Estimated by a model fitted to DFT

ML-predicted r2SCAN+rVV10 predicts that yttrium tetraboride (100) (P4/mbm) covered by ruthenium diboride (110) (Pmmn) has an ideal work of separation (W_sep) of 2.74 J/m².

ML-predicted r2SCAN+rVV10 gives titanium trialuminide (001) (I4/mmm) covered by cobalt monogermanide (001) (C2/m) an ideal work of separation (W_sep) of 4.32 J/m².

ML-predicted r2SCAN+rVV10 gives magnesium(0001) deposited on TiAl-terminated Ti3AlN(111) (antiperovskite type) (remark: this method has passed no lab check, and failed one on pairs that react) a separation work of 2.19 J/m².

ML-predicted r2SCAN+rVV10 predicts that tantalum monoboride (111) (Cmcm) covered by Ta5B6(010) (Cmmm) has an ideal work of separation (W_sep) of 5.57 J/m².

ML-predicted r2SCAN+rVV10 gives KSmS2(0001) (R-3m) covered by tantalum digermanide (0001) (P6_222) (remark: this method failed a lab check: work of separation) an ideal work of separation (W_sep) of 0.29 J/m².

ML-predicted r2SCAN+rVV10 gives samarium oxysulfide (01-11) (P-3m1) covered by palladium disulfide (001) (Pbca) an ideal work of separation (W_sep) of 0.51 J/m².

ML-predicted r2SCAN+rVV10 gives V3Sn(100) (Pm-3n) covered by yttrium antimonide (100) (Fm-3m) an ideal work of separation (W_sep) of 1.65 J/m².

ML-predicted r2SCAN+rVV10 predicts that zirconium disulfide (0001) (P-3m1) covered by dihafnium silicide (101) (I4/mcm) (remark: this method failed a lab check: work of separation) has an ideal work of separation (W_sep) of 1.54 J/m².

ML-predicted r2SCAN+rVV10 predicts that Fm-3m MgO(100) on Fm-3m Rb2Te(110) has an ideal work of separation (W_sep) of 0.3 J/m².

ML-predicted r2SCAN+rVV10 gives barium zincate (01-12) (P3_121) covered by CoPt(001) (P4/mmm) (remark: this method failed a lab check: work of separation) an ideal work of separation (W_sep) of 1.82 J/m².

ML-predicted r2SCAN+rVV10 gives magnesium cyanamide (01-12) (R-3m) covered by ZrNi3(10-10) (P6_3/mmc) (remark: this method failed a lab check: work of separation) an ideal work of separation (W_sep) of 1.16 J/m².

ML-predicted r2SCAN+rVV10 gives Bi2TeO5(100) (Aem2) covered by barium peroxide (001) (I4/mmm) an ideal work of separation (W_sep) of 0.51 J/m².

ML-predicted r2SCAN+rVV10 gives zinc(0001) deposited on strontium oxide (001) (rock salt type) (remark: this method failed a lab check: a work of adhesion's change between two substrates) a separation work of 0.79 J/m².

ML-predicted r2SCAN+rVV10 predicts that Hf2Ge(112) (I4/mcm) covered by ruthenium(10-11) (P6_3/mmc) has an ideal work of separation (W_sep) of 4.58 J/m².

ML-predicted r2SCAN+rVV10 gives Sr2In2O5(100) (Ima2) covered by cobalt digermanide (110) (Cmce) (remark: this method failed a lab check: work of separation) an ideal work of separation (W_sep) of 2.95 J/m².

ML-predicted r2SCAN+rVV10 predicts that I4/mcm W2B(211) on P42/mnm GeO2(110) (remark: this method failed a lab check: work of separation) has an ideal work of separation (W_sep) of 1.88 J/m².

ML-predicted r2SCAN+rVV10 gives molybdenum ditelluride (0001) (P6_3/mmc) covered by lanthanum monosulfide (100) (Fm-3m) (remark: this method failed a lab check: work of separation) an ideal work of separation (W_sep) of 0.8 J/m².

ML-predicted r2SCAN+rVV10 predicts that copper selenophosphate (010) (Pmn2_1) covered by Cu2MgSiSe4(010) (Pmn2_1) has an ideal work of separation (W_sep) of 0.69 J/m².

ML-predicted r2SCAN+rVV10 predicts that CoPt(101) (P4/mmm) covered by palladium(110) (Fm-3m) has an ideal work of separation (W_sep) of 3.2 J/m².

ML-predicted r2SCAN+rVV10 gives silicon(110) (Fd-3m) covered by RbLaS2(10-11) (R-3m) an ideal work of separation (W_sep) of 1.02 J/m².

ML-predicted r2SCAN+rVV10 predicts that molybdenum ditelluride (0001) (P6_3/mmc) covered by MgPd(110) (Pm-3m) (remark: this method failed a lab check: work of separation) has an ideal work of separation (W_sep) of 0.92 J/m².

ML-predicted r2SCAN+rVV10 predicts that Nb2Se(100) (C2/m) covered by pentavanadium trisilicide (101) (I4/mcm) has an ideal work of separation (W_sep) of 2.85 J/m².

ML-predicted r2SCAN+rVV10 predicts that Ti2GaC(0001) (P6_3/mmc) covered by copper(111) (Fm-3m) has an ideal work of separation (W_sep) of 4.25 J/m².

ML-predicted r2SCAN+rVV10 gives P6/mmm La10Si8O3(10-10) on P-3m1 ZrTe2(0001) an ideal work of separation (W_sep) of 1.18 J/m².

ML-predicted r2SCAN+rVV10 gives PrHg(110) (Pm-3m) covered by ScRh3(111) (Pm-3m) an ideal work of separation (W_sep) of 3.03 J/m².

ML-predicted r2SCAN+rVV10 gives zinc sulfide (110) (F-43m) covered by TiW(100) (Fd-3m) [bcc (100)] (remark: this method failed a lab check: work of separation) an ideal work of separation (W_sep) of 2.12 J/m².

ML-predicted r2SCAN+rVV10 gives CuPd(110) deposited on Sn-terminated zirconium tin carbide (0001) (211 MAX type) (remark: this method has passed no lab check, and failed one on pairs that react) a separation work of 3.16 J/m².

ML-predicted r2SCAN+rVV10 predicts that tungsten disilicide (110) (I4/mmm) covered by AuSn(10-11) (P6_3/mmc) has an ideal work of separation (W_sep) of 2.05 J/m².

ML-predicted r2SCAN+rVV10 gives Nb3S4(11-20) (P6_3/m) covered by cobalt disilicide (111) (Fm-3m) an ideal work of separation (W_sep) of 1.14 J/m².

ML-predicted r2SCAN+rVV10 gives bismuth(0001) deposited on silicon nitride (10−10) (α-silicon nitride structure) (remark: this method failed its lab check) a separation work of 0.66 J/m².

ML-predicted r2SCAN+rVV10 gives P63/mmc PtSn(10-11) on I4/mcm Co2B(101) an ideal work of separation (W_sep) of 3.15 J/m².

ML-predicted r2SCAN+rVV10 gives BaPdS2(110) (Cmcm) covered by niobium gallium carbide (0001) (P6_3/mmc) (remark: this method failed a lab check: work of separation) an ideal work of separation (W_sep) of 3.28 J/m².